I4/mcm CsN3(112) on P42/mnm SnO2(110) / ML-r²SCAN+rVV10 (remark: this method failed a lab check) / separation work: 0.87 J/m^2
rhombohedral MgCN2 (11-20) covered by cubic ScAuSn (100) / ML-r²SCAN+rVV10 (remark: this method failed a lab check) / separation work: 0.72 J/m^2
Cu3Au-type HfIr3 (111) covered by orthorhombic V2B3 (010) / ML-r²SCAN+rVV10 (remark: this method failed a lab check) / separation work: 5.15 J/m^2
scheelite ZrGeO4 (001) covered by C11b TaNi2 (001) / ML-r²SCAN+rVV10 (remark: this method failed a lab check) / separation work: 2.01 J/m^2
I-43d Cu15Si4(100) on P63mc AlN(10-10) / ML-r²SCAN+rVV10 (remark: this method failed a lab check) / separation work: 2.17 J/m^2
P63/mmc BN(0001) on P63/mmc Ti(0001) / ML-r²SCAN+rVV10 (remark: this method failed a lab check) / separation work: 1.35 J/m^2
tetragonal ZrH2 (101) covered by orthorhombic GeSe (100), lattice match 4 / ML-r²SCAN+rVV10 (remark: this method failed a lab check) / separation work: 1.01 J/m^2
bixbyite Lu2O3 (100) covered by tetragonal TaO2 (100) / ML-r²SCAN+rVV10 (remark: this method failed a lab check) / separation work: 1.78 J/m^2
P-3m1 Ge2Sb2Te5(0001) on Cmc21 Mg2PN3(100) / ML-r²SCAN+rVV10 (remark: this method failed a lab check) / separation work: 0.43 J/m^2
trigonal SiO2 (10-10) covered by orthorhombic Sc2S3 (001) / ML-r²SCAN+rVV10 (remark: this method failed a lab check) / separation work: 1.86 J/m^2
trigonal Ge2As2Te5 (0001) covered by monoclinic Cu2SiSe3 (010) / ML-r²SCAN+rVV10 (remark: this method failed a lab check) / separation work: 0.27 J/m^2
rhombohedral ScS (0001) covered by hexagonal Dy (0001) / ML-r²SCAN+rVV10 (remark: this method failed a lab check) / separation work: 2.82 J/m^2
orthorhombic Zn2SnO4 (001) [spinel (100)] covered by cubic GaSb (100) / ML-r²SCAN+rVV10 (remark: this method failed a lab check) / separation work: 1.24 J/m^2
monoclinic AlGa3N4 (010) [wurtzite (11-20)] covered by TiO2 (110) [P42/mnm] / ML-r²SCAN+rVV10 (remark: this method failed a lab check) / separation work: 0.97 J/m^2
P6/mmm ScB2(10-11) on P41212 Ti5Si4(100) / ML-r²SCAN+rVV10 (remark: this method failed a lab check) / separation work: 3.18 J/m^2
cubic CoSi2 (110) covered by body-centered cubic Mo (110) / ML-r²SCAN+rVV10 (remark: this method failed a lab check) / separation work: 4.80 J/m^2
cubic LaSb (100) covered by orthorhombic NbB (111) / ML-r²SCAN+rVV10 (remark: this method failed a lab check) / separation work: 2.02 J/m^2
P63/mmc Lu(10-10) on R-3m NaErS2(10-14) / ML-r²SCAN+rVV10 (remark: this method failed a lab check) / separation work: 1.14 J/m^2
Fm-3m NaF(100) on Pnma BiF3(010) / ML-r²SCAN+rVV10 (remark: this method failed a lab check) / separation work: 0.43 J/m^2
rhombohedral CaGa2As2 (10-14) covered by cubic CoSi (100) / ML-r²SCAN+rVV10 (remark: this method failed a lab check) / separation work: 1.64 J/m^2
hexagonal Sc2O2S (0001) covered by fcc Cu (111) / ML-r²SCAN+rVV10 (remark: this method failed a lab check) / separation work: 0.81 J/m^2
polar orthorhombic ZrO2 (100) covered by cubic BaO (100) / ML-r²SCAN+rVV10 (remark: this method failed a lab check) / separation work: 1.37 J/m^2
monoclinic MgWO4 (110) covered by orthorhombic PtO2 (100), lattice match 3 / ML-r²SCAN+rVV10 (remark: this method failed a lab check) / separation work: 1.31 J/m^2
tetragonal CuAlS2 (101) covered by hexagonal Co (0001) / ML-r²SCAN+rVV10 (remark: this method failed a lab check) / separation work: 1.63 J/m^2